Estimates for ideal, clean interfaces

Pm-3m TbMg(100) on P21/m HfS3(001) | estimated r2SCAN+rVV10 (remark: this method failed a lab check: work of separation) | work of separation: 2.9 J/m²
hexagonal LiO (0001)/orthorhombic Mg2PN3 (100) interface | estimated r2SCAN+rVV10 | work of separation: 1.2 J/m²